A machine-learned model estimated all of the following values to approximate the stated functional; they are not calculations or measurements. Some random noise has been added.

In ML-predicted r2SCAN, the segregation energy (minimum dopant energy over interface sites minus its energy within the semiconductor) associated with a single Sb atom replacing Ge at the interface of amorphous La2O3 on Ge(001) (remark: an idealized interface; a learned potential made the glass) is -0.2 eV.
For the segregation energy (best interface site versus semiconductor bulk, negative values favour pile-up) of the N interstitial at the interface of Si(001) with an overlayer of BaSi6 (remark: an idealized interface), ML-predicted r2SCAN yields -2.7 eV.
For the Ru(0001)/OsO2(110) (rutile structure) boundary decorated with 8.3 atoms of F per square nanometre (remark: not checked against measurements), the relaxed work of separation expected from ML-predicted r2SCAN is 1.2 J/m2.
ML-predicted HSE06 total neutral-cluster binding energy for a vacancy decorated with two C and two N on adjacent substitutional sites in Ge (Fd-3m): about 3.7 eV.
Property: pair stabilization energy (energy saved by combining two neutral defects into a neutral complex); system: the Cd-on-Ge substitution as a nearest neighbour of the Au_Si substitutional defect in SiGe, ordered as zinc blende (the real alloy is random); ML-predicted HSE06 value: 1.2 eV.
For the first-neighbour pair formed by an adsorbed vanadium atom and F on the Mo sublattice in monolayer MoTe2, ML-predicted HSE06 gives the pair dissociation energy (energy needed to split the neutral pair into isolated neutral defects) as 3.1 eV.
What does ML-predicted r2SCAN give for the dopant segregation energy (best interface site relative to the semiconductor interior, negative if the interface is preferred) of Zn at a site normally held by Ge placed at the Bi-on-Ge(001) interface (remark: an idealized interface)? -0.8 eV.
Turning to Ti-ended Mn5Si3-type Ti5Si3(10-11) covered first with 9.0 atoms of P per square nanometre and then with Ir(111) (remark: this method has passed no lab check, and failed one on pairs that react), the ML-predicted r2SCAN+rVV10 relaxed film-substrate work of separation amounts to about 3.1 J/m².
ML-predicted HSE06 puts the incremental interstitial binding energy for an interstitial Ti atom held at a cluster of four Sb substituted next to a vacancy in germanium (remark: all defects neutral) at 1.3 eV.
What does ML-predicted r2SCAN give for the interface segregation energy (referenced to the dopant inside the semiconductor, negative if the best interface site attracts it) of an interface between Pt3In and Si(001) containing one Ru atom in an interstitial position (remark: an idealized interface)? -1.5 eV.
